These calculated values have been blurred a little, so none is exact.

Within the approximate DFT-HSE06 approximation, the pairing energy (neutral defects, > 0 is attractive) for a pair made of a Hf-on-Al substitution and a missing Al atom in wurtzite AlN (remark: v_Al can rearrange into a lower defect) takes the value 4.56 eV.
For reference, the approximate DFT-r2SCAN three-dimensional diffusion barrier (upper limit) for Br hopping between interstitial positions in β-Ga2O3 (C2/m, q=+1) is about 2.44 eV.
The ε(1-/3-) − Ev for a pair made of a La-on-Hf substitution and a Sr-on-Hf substitution in monoclinic HfO2 (remark: the host may rearrange around La_Hf–Sr_Hf(-1)), according to approximate DFT-HSE06, is 1.84 eV.
Evaluating the Ec − ε(0/1-) for a pair made of a P-on-N substitution and a missing Ga atom in wurtzite GaN (P6_3mc) (remark: P_N–v_Ga(0) can rearrange into a lower defect; P_N–v_Ga can rearrange into a lower defect) with approximate DFT-HSE06 gives about 2.6 eV.
